# ML estimates for possibly hypothetical materials (not simulated directly)

Task: estimate the ML-r²SCAN result for amorphous SiO2/HfO2 with a mixed-oxide dipole layer (50% Lu, 50% Nb) (remark: a learned potential made the glass; this method failed a lab check; the HfO2 is largely crystalline).
Answer: threshold shift -0.07 V

Task: estimate the ML-r²SCAN result for amorphous SiO2/HfO2 with a mixed-oxide dipole layer (75% W, 25% Be) (remark: a learned potential made the glass; this method failed a lab check; the HfO2 is largely crystalline).
Answer: threshold shift -0.08 V

Q: What does ML-r²SCAN give for amorphous SiO2/HfO2 with an oxide layer of 50% Ce and 50% Te (remark: a learned potential made the glass; this method failed a lab check; the HfO2 is largely crystalline)?
A: The threshold shift is -0.63 V.

Task: estimate the ML-r²SCAN result for amorphous SiO2/HfO2 with a mixed-oxide dipole layer (75% Li, 25% Mg) (remark: a learned potential made the glass; this method failed a lab check; the HfO2 is largely crystalline).
Answer: threshold shift -0.75 V

Q: What does ML-r²SCAN give for amorphous SiO2/HfO2 with a mixed-oxide dipole layer (50% Sc, 50% Na) (remark: a learned potential made the glass; this method failed a lab check; the HfO2 is largely crystalline)?
A: The threshold shift is -0.96 V.

Q: What does ML-r²SCAN give for amorphous SiO2/HfO2 with a mixed-oxide dipole layer (75% Ag, 25% Ti) (remark: a learned potential made the glass; this method failed a lab check; the HfO2 is largely crystalline)?
A: The threshold shift is -0.86 V.

Task: estimate the ML-r²SCAN result for amorphous SiO2/HfO2 with a mixed-oxide dipole layer (75% Ho, 25% Ca) (remark: a learned potential made the glass; this method failed a lab check; the HfO2 is largely crystalline).
Answer: threshold shift -0.50 V

Task: estimate the ML-r²SCAN result for amorphous SiO2/HfO2 with a mixed-oxide dipole layer (50% Ra, 50% V) (remark: a learned potential made the glass; this method failed a lab check; the HfO2 is largely crystalline).
Answer: threshold shift -0.76 V

Task: estimate the ML-r²SCAN result for amorphous SiO2/HfO2 with a mixed-oxide dipole layer (50% Mg, 50% Te) (remark: a learned potential made the glass; this method failed a lab check; the HfO2 is largely crystalline).
Answer: threshold shift -0.52 V

Task: estimate the ML-r²SCAN result for amorphous SiO2/HfO2 with an oxide layer of 75% Al and 25% Ta (remark: a learned potential made the glass; this method failed a lab check; the HfO2 is largely crystalline).
Answer: threshold shift 0.15 V

Task: estimate the ML-r²SCAN result for the a-SiO2/a-HfO2 interface with In–Dy oxide interlayer (cation ratio 50:50, total cation dose 3.6×10¹⁴ cm⁻²) (remark: a learned potential made the glass; this method failed a lab check; the HfO2 is largely crystalline).
Answer: threshold shift -0.25 V

Q: What does ML-r²SCAN give for amorphous SiO2/HfO2 with an oxide layer of 75% Li and 25% Ho (remark: a learned potential made the glass; this method failed a lab check; the HfO2 is largely crystalline)?
A: The threshold shift is -0.76 V.